Output of a DFT surrogate for possibly hypothetical materials (not simulated directly)

Crystal, Symmetry, System, Method, Remark, Result
Na2MoF6 (sodium molybdenum fluoride), "P4_2/mnm, #136", -, ML-r2SCAN+U and HSE06, -, total (electronic + ionic) dielectric constant 5.19
KRbI6 (potassium rubidium iodide), "P-1, #2", -, ML-r2SCAN+rVV10, -, electron effective mass 1.08 m₀
CaMg2CrN4 (calcium magnesium chromium nitride), "Pmn2_1, #31", -, ML-r²SCAN, -, formation enthalpy -0.96 eV/atom
hexagonal Ti2AlN(0001) deposited on cubic NbRuSb(110), -, -, ML-r2SCAN+rVV10 with HSE06 band edges, this method failed a lab check, Schottky barrier Φn 0.30 eV
cubic praseodymium hexaboride (111) deposited on hexagonal tungsten diselenide (0001), -, -, ML-r2SCAN+rVV10 with HSE06 band edges, this method failed a lab check; 4f levels left out, Schottky barrier Φn 0.36 eV
Os(0001) on VSi2(11−21) (C40 structure), -, -, ML-r2SCAN+rVV10, this method failed a lab check, ideal work of separation (W_sep) 4.76 J/m2
amorphous Fe52B27Zr21, -, -, ML-r²SCAN, a learned potential made the glass, formation energy per atom (E_form) -0.11 eV/atom
"lead titanate/La0.5Y0.5Al0.5Sc0.5O3 interface, pseudomorphic on SrTiO3(001)", -, -, an ML model of a dielectric-dependent hybrid + SOC, this method failed a lab check, Ev(first layer) - Ev(second layer) 1.29 eV
Cs3Y(PO4)2, "P2_1, #4", yttrium-site iron, ML-DD-RSH-CAM, further charges may be stable, acceptor ionization energy (0/−) 4.43 eV
Sc-In-Cu-Ni compound Sc18In15CuNi2, "P4/mmm, #123", -, ML-r²SCAN, -, plasma frequency ωp 2.87 eV
"largely disordered Ni3Be gate on amorphous hafnium oxide, with 4.5 O/nm² at the interface", -, -, ML-r²SCAN, a learned potential made the glass, unrelaxed work of separation 3.38 J/m2
Li2TeBr6, P-31m, -, ML-HSE06, -, predicted electronic band gap 2.99 eV
MgSiO3, "C2/c, #15", "migration of the magnesium vacancy, ion charge: 2, path: the easiest", ML-r2SCAN on a learned potential's paths, -, diffusion energy barrier 1.39 eV
Sr-Au-In compound SrAu2In, "R-3m, #166", -, ML-r²SCAN, -, predicted electronic band gap 0.00 eV
NaBa7Al2Ti3Ta3O24, "R3m, #160", -, ML-r2SCAN+U, -, shear modulus of elasticity 91 GPa
Ba2ZnScSe5 (barium zinc scandium selenide), "Cmc2_1, #36", -, ML-r2SCAN+rVV10, -, formation enthalpy -1.75 eV/atom
amorphous Hf20Mg10.8Ba9.2O60, -, -, ML-r²SCAN, a learned potential made the glass, total dielectric constant (electronic + ionic) 15.4
bilayer Zr2AsSe2, -, -, ML-r2SCAN+rVV10, this method failed a lab check, interfacial work of separation 0.343 J/m2
Cr4Sb9N3, "R3, #146", -, ML-r2SCAN+rVV10, -, predicted electronic band gap 0.00 eV
MgCdTe2, P-4m2, "(112) surface, from the bulk band edges", ML-r2SCAN+rVV10, -, IP 5.84 eV
amorphous Te21.6Al9.1Ge4.2O65.2, -, -, ML-r2SCAN+rVV10, a learned potential made the glass, tensile modulus 54 GPa
amorphous AsTeS (atomic ratio As:Te:S = 9:76:15), -, -, ML-r2SCAN+rVV10, a learned potential made the glass, formation energy per atom (E_form) 0.11 eV/atom
K2NiN (potassium nickel nitride), "P4_1, #76", -, ML-PBEsol, -, formation enthalpy -0.07 eV/atom
Pm-3m Ca3SnO(110) on Fd-3m C(110), -, -, ML-r2SCAN+rVV10, this method failed a lab check, separation work 1.77 J/m2